Surrogate-model predictions

{"formula": "diamond-cubic Ge", "sg": "Fd-3m", "case": "vacancy of Ge next to interstitial Ni", "xc": "estimated HSE", "binding energy (positive if they attract) (between neutral defects) [eV]": 1.31}
{"formula": "cubic scandium(III) oxide", "case": "Mg–Be complex (MgSc–BeSc)", "xc": "ML-estimated HSE", "binding energy (positive if they attract) (between neutral defects) [eV]": 0.98}
{"formula": "tetragonal SrTiO3", "sg": "I4/mcm", "case": "C on O's site next to S on O's site", "xc": "ML-estimated HSE", "remark": "shallow levels aren't counted", "transition level below conduction band (+2/0) [eV]": 0.78}
{"formula": "2H-aluminium nitride", "case": "Y–In complex (YAl–InAl)", "xc": "ML-HSE", "remark": "shallow levels aren't counted", "transition level above valence band (+1/0) [eV]": 0.13}
{"formula": "sphalerite zinc(II) selenide", "case": "Cl–Mo complex (Cl_i–Mo_Zn)", "xc": "ML-estimated HSE", "remark": "shallow levels aren't counted", "transition level above valence band (+1/0) [eV]": 0.97}
{"formula": "anatase titania", "case": "Ga–C complex (GaTi–CO)", "xc": "ML-HSE", "binding energy (positive if they attract) (C_O(+1) + Ga_Ti(-1) → C_O–Ga_Ti(0)) [eV]": 0.64}
{"formula": "α-Al2O3", "sg": "R-3c", "case": "Li on Al's site next to interstitial O", "xc": "estimated HSE", "binding energy (positive if they attract) (Fermi level at mid-gap) [eV]": 0.63}
{"formula": "bixbyite In2O3", "sg": "Ia-3", "case": "Zr on In's site next to interstitial vanadium (V, which isn't a vacancy)", "xc": "ML-predicted HSE", "remark": "shallow levels aren't counted", "transition level above valence band (+2/+1) [eV]": 2.59}
{"formula": "cubic yttrium(III) oxide", "case": "N–As complex (NO–AsO)", "xc": "ML-HSE", "remark": "shallow levels aren't counted", "transition level above valence band (0/-2) [eV]": 3.41}
{"formula": "SiC", "sg": "P63mc", "case": "N migration by the interstitial mechanism, 4H, charge -3", "xc": "surrogate r²SCAN", "migration barrier [eV]": 2.37}
{"formula": "zinc blende indium(III) phosphide", "sg": "No. 216", "case": "Cu–I complex (Cu_i–I_P)", "xc": "estimated HSE", "binding energy (positive if they attract) (I_P(0) + Cu_i(+1) → I_P–Cu_i(+1)) [eV]": 0.12}
{"formula": "Y3Al5O12", "sg": "Ia-3d", "case": "Ta migration by the interstitial mechanism, garnet, charge +5", "xc": "ML-r²SCAN", "migration barrier [eV]": 2.15}
{"formula": "Cu2O", "sg": "Pn-3m", "case": "Mo on Cu's site next to W on Cu's site", "xc": "estimated HSE", "binding energy (positive if they attract) (Fermi level at the valence band's top) [eV]": -0.4}
{"formula": "zinc blende gallium(III) antimonide", "sg": "No. 216", "case": "vanadium at an interstitial site adjacent to Y incorporated on the Ga sublattice", "xc": "ML-predicted HSE", "binding energy (positive if they attract) (between neutral defects) [eV]": 0.23}
{"formula": "ordered Hf0.5Zr0.5O2", "sg": "No. 7", "case": "P–Al complex (PZr–AlZr), ordered mixed crystal", "xc": "ML-HSE", "remark": "shallow levels aren't counted", "transition level above valence band (-2/-4) [eV]": 5.07}
{"formula": "2H-tungsten disulphide", "case": "K–Re complex (K_i–Re_W)", "xc": "ML-estimated HSE", "binding energy (positive if they attract) (Re_W(-1) + K_i(+1) → Re_W–K_i(0)) [eV]": 0.46}
{"formula": "monoclinic hafnium dioxide", "case": "In_i diffusion, q=+1", "xc": "ML-predicted r²SCAN", "migration barrier [eV]": 2.2}
{"formula": "zinc blende gallium(III) arsenide", "case": "Na–Ge complex (Na_i–Ge_Ga)", "xc": "surrogate HSE", "binding energy (positive if they attract) (Ge_Ga(+1) + Na_i(+1) → Ge_Ga–Na_i(+2)) [eV]": -0.35}
{"formula": "molybdenite (molybdenum(IV) sulfide)", "sg": "No. 194", "case": "Zn–Nb complex (ZnMo–NbMo)", "xc": "ML-estimated HSE", "remark": "shallow levels aren't counted", "transition level above valence band (-1/-2) [eV]": 0.72}
{"formula": "hexagonal lanthanum(III) oxide", "case": "vacancy–Be complex (VO–BeLa)", "xc": "ML-estimated HSE", "binding energy (positive if they attract) (Be_La(+1) + v_O(+2) → Be_La–v_O(+3)) [eV]": 0.81}
{"formula": "indium gallium zinc oxide", "sg": "No. 10", "case": "Na–Be complex (NaIn–BeZn), ordered mixed crystal", "xc": "ML-estimated HSE", "remark": "shallow levels aren't counted", "transition level above valence band (-1/-2) [eV]": 1.16}
{"formula": "c-BN", "case": "pair made of the carbon interstitial and substitutional copper on the boron site", "xc": "ML-predicted HSE", "remark": "shallow levels aren't counted", "transition level above valence band (+1/0) [eV]": 1.28}
{"formula": "zinc blende Si0.5Ge0.5", "case": "K–Sb complex (K_i–Sb_Si), ordered mixed crystal", "xc": "estimated HSE", "binding energy (positive if they attract) (Fermi level at mid-gap) [eV]": -0.27}
{"formula": "rock salt magnesia", "case": "Fe–Mg complex (Fe_i–Mg_O)", "xc": "estimated HSE", "remark": "shallow levels aren't counted", "transition level below conduction band (-1/-2) [eV]": 0.64}
{"formula": "alpha-quartz silicon dioxide", "sg": "No. 154", "case": "N–O complex (N_i–O_Si)", "xc": "estimated HSE", "remark": "shallow levels aren't counted", "transition level above valence band (+1/0) [eV]": 2.31}
{"formula": "hexagonal gallium(III) nitride", "case": "vacancy–Li complex (VGa–LiGa)", "xc": "ML-estimated HSE", "binding energy (positive if they attract) (Li_Ga(-2) + v_Ga(0) → Li_Ga–v_Ga(-2)) [eV]": 0.45}
{"formula": "wurtzite ZnO", "sg": "P63mc", "case": "P on Zn's site next to interstitial Cr", "xc": "estimated HSE", "binding energy (positive if they attract) (P_Zn(+3) + Cr_i(+1) → P_Zn–Cr_i(+4)) [eV]": -1.03}
{"formula": "m-zirconium oxide", "case": "O–Ga complex (O_i–Ga_O)", "xc": "surrogate HSE", "remark": "shallow levels aren't counted", "transition level above valence band (-3/-4) [eV]": 4.76}
{"formula": "zircon-type hafnium orthosilicate", "case": "La–C complex (LaSi–CO)", "xc": "ML-estimated HSE", "binding energy (positive if they attract) (C_O(+1) + La_Si(-1) → C_O–La_Si(0)) [eV]": 2.09}
{"formula": "rhombohedral yttrium oxide fluoride", "case": "interstitial vanadium diffusion, q=+2", "xc": "surrogate r²SCAN", "migration barrier [eV]": 1.58}
{"formula": "zinc blende gallium(III) phosphide", "case": "La–vacancy pair moving on the Ga sublattice, q=-3", "xc": "ML-estimated HSE", "migration barrier [eV]": 2.51}
{"formula": "sinoite (disilicon dinitride oxide)", "case": "Sc–P complex (ScSi–PN)", "xc": "ML-estimated HSE", "binding energy (positive if they attract) (P_N(0) + Sc_Si(-1) → P_N–Sc_Si(-1)) [eV]": -0.08}